{"compound": "U₂ZnIn", "space_group": "P4/mmm", "method": "ML-r²SCAN", "elastic constant (C66) [GPa]": 54.6}
{"compound": "Li₂Ba₃V₂O₇Br₄", "space_group": "C2/m", "method": "ML-r²SCAN", "reflectance below the gap": 0.087}
{"compound": "LiScO₂", "space_group": "R-3m", "method": "ML-r2SCAN+U", "hole mass (in the ab plane) [m_e]": 2.15}
{"compound": "ordered Sr₀.₅Ca₀.₅ScF₅", "space_group": "I4/mmm", "method": "ML-r2SCAN + SOC", "valence spin splitting [meV]": 0.00}
{"compound": "L21 TiMnRh₂", "method": "ML-r²SCAN", "lowest plasmon [eV]": 10.5}
{"compound": "Na4Li12Te3Se4S", "space_group": "C2/m", "method": "ML-r2SCAN+rVV10", "net magnetic moment [μB/atom]": 0.000}
{"compound": "KSeF₅", "space_group": "P2₁/c", "method": "ML-r2SCAN + SOC", "conduction spin splitting coefficient α [eV Å]": 0.0000}
{"compound": "La₂Ir₃Ge", "space_group": "R-3m", "method": "ML-r²SCAN", "elastic constant (C12) [GPa]": 101}